A fitted model's guesses (not simulated directly).

With ML-r2SCAN+rVV10, we obtain for amorphous Zr$_{0.54}$Si$_{0.46}$O$_{x}$ (remark: a learned potential made the glass) a formation energy of -3.3 eV per atom.
Calculations on amorphous InSnZnO$_{x}$ (In:Sn:Zn = 36:33:31) with ML-r2SCAN+rVV10 (remark: a learned potential made the glass) yield a tensile modulus of 112 GPa.
Calculations on diffusion of interstitial Ti in TiReB [P$\bar{6}$2m] (path: the easiest) with ML-r2SCAN on a learned potential's paths yield a barrier height for migration of 0.9 eV.
With ML-r2SCAN+rVV10, we obtain for Ba$_{6}$Mn$_{2}$GeBi$_{2}$Sb$_{2}$ [Cmcm] (at a temperature of 300 K) a monoisotopic lattice thermal conductivity of 1.0 W/(m K).